Surrogate-model predictions

Q: What does ML-estimated DFT-HSE06 give for Cl_{i}-La_{Al} in sapphire (Al2O3)?
A: The association energy (isolated defects minus complex) for (La_{Al}-Cl_{i})^{2+} formed from La_{Al}^{+} + Cl_{i}^{+} is 0.51 eV.

Q: What does estimated DFT-HSE06 give for Mn_{i}-S_{O} in monoclinic Ga2O3?
A: The association energy (isolated defects minus complex) for Fermi level at the host's own trapped hole's level is -2.95 eV.

Q: What does estimated DFT-HSE06 give for V_{Hf}-Be_{Hf} in monoclinic HfO2 (No. 14)?
A: The association energy (isolated defects minus complex) for neutral defects is 1.62 eV.